Machine-learning estimates, not calculations

We ran surrogate r2SCAN+rVV10 on cubic La2Hf2O7 (110) with a C15 ZrW2 (110) overlayer (remark: this method failed a lab check: work of separation) and found that its work of separation (WoS) is 1.57 J m-2.
When P6/mmm HfB2(0001) on R-3m KYS2(10-14) is calculated with surrogate r2SCAN+rVV10 (remark: this method failed a lab check: work of separation), the work of separation (WoS) is 1.46 J m-2.
We ran surrogate r2SCAN+rVV10 on tetragonal TaP (001) with a D022 NbGa3 (112) overlayer and found that its work of separation (WoS) is 4.41 J m-2.
When orthorhombic Fe3Al2Si4 (010) with an antiperovskite Ti3AlN (110) overlayer is calculated with surrogate r2SCAN+rVV10, the work of separation (WoS) is 4.25 J m-2.
We ran surrogate r2SCAN+rVV10 on P63/mmc Zr(0001) on Fm-3m LaSb(100) and found that its work of separation (WoS) is 1.97 J m-2.
When orthorhombic CuTe (001) with an orthorhombic PtGe (101) overlayer is calculated with surrogate r2SCAN+rVV10, the work of separation (WoS) is 0.76 J m-2.
When Ce (001) bonded to α-cristobalite-structured SiO2 (001) is calculated with surrogate r2SCAN+rVV10 (remark: this method failed a lab check: a work of adhesion's change between two substrates), the interfacial cleavage energy is 2.88 J m-2.
We ran surrogate r2SCAN+rVV10 on Fm-3m Co2MnSi(110) on P4/nmm CuMnAs(001) and found that its work of separation (WoS) is 3.54 J m-2.
We ran surrogate r2SCAN+rVV10 on Pb (001) bonded to MoN-terminated MoN (11−20) (remark: this method has passed no lab check, and failed one on pairs that react) and found that its interfacial cleavage energy is 1.42 J m-2.
We ran surrogate r2SCAN+rVV10 on cubic V3Sb (111) with a L10 NbIr (100) overlayer and found that its work of separation (WoS) is 4.98 J m-2.
We ran surrogate r2SCAN+rVV10 on trigonal TiS2 (0001) with a bcc Nb (110) overlayer (remark: this method failed a lab check: work of separation) and found that its work of separation (WoS) is 3.14 J m-2.
When tetragonal CaHCl (001) with a hexagonal Hf5Ge3 (10-10) overlayer is calculated with surrogate r2SCAN+rVV10 (remark: this method failed a lab check: work of separation), the work of separation (WoS) is 0.61 J m-2.
We ran surrogate r2SCAN+rVV10 on Td-WTe2 (001) with a hexagonal Cd (10-10) overlayer and found that its work of separation (WoS) is 0.47 J m-2.
When half-Heusler NbFeSb (100) with a cubic BaMoO3 (110) overlayer is calculated with surrogate r2SCAN+rVV10 (remark: this method failed a lab check: work of separation), the work of separation (WoS) is 1.94 J m-2.
We ran surrogate r2SCAN+rVV10 on orthorhombic CoB (210) with an orthorhombic Ti6Ge5 (010) overlayer and found that its work of separation (WoS) is 2.96 J m-2.
We ran surrogate r2SCAN+rVV10 on trigonal La2O3 (0001) with an orthorhombic Pb3O4 (100) overlayer and found that its work of separation (WoS) is 0.85 J m-2.
When β-NaN3 (01-12) with a cubic NaCl (100) overlayer is calculated with surrogate r2SCAN+rVV10, the work of separation (WoS) is 0.24 J m-2.
When P63/mmc Li3As(0001) on I4/mmm Bi2O2Se(101) is calculated with surrogate r2SCAN+rVV10, the work of separation (WoS) is 1.15 J m-2.
We ran surrogate r2SCAN+rVV10 on orthorhombic Ti6Ge5 (011) with a hexagonal Sc5Ge3 (10-10) overlayer and found that its work of separation (WoS) is 2.68 J m-2.
When V(110) on CaO(110) (rock salt structure) is calculated with surrogate r2SCAN+rVV10 (remark: this method failed a lab check: a work of adhesion's change between two substrates), the interfacial cleavage energy is 2.31 J m-2.
When cubic PrN (100) with a SiC (111)B [F-43m] overlayer is calculated with surrogate r2SCAN+rVV10, the work of separation (WoS) is 2.37 J m-2.
When cubic Ar (100) with a bcc Li (100) overlayer is calculated with surrogate r2SCAN+rVV10 (remark: this method failed a lab check: work of separation), the work of separation (WoS) is 0.09 J m-2.
When Rh(001) on B-ended TiB2(0001) (aluminium diboride structure) is calculated with surrogate r2SCAN+rVV10 (remark: this method has passed no lab check, and failed one on pairs that react), the interfacial cleavage energy is 5.77 J m-2.
We ran surrogate r2SCAN+rVV10 on cubic CuI (100) with an orthorhombic PtGeSe (010) overlayer and found that its work of separation (WoS) is 0.56 J m-2.